Machine-learning estimates, not calculations

{"formula": "P63/mmc TaS2(0001) on I-42d CuInSe2(101)", "xc": "ML-estimated r2SCAN+rVV10", "remark": "this method failed a lab check: work of separation", "work of separation (WoS) [J/m2]": 0.41}
{"formula": "P42/n Nb3Si(100) on Pm-3m LiTl(110)", "xc": "ML-estimated r2SCAN+rVV10", "work of separation (WoS) [J/m2]": 1.93}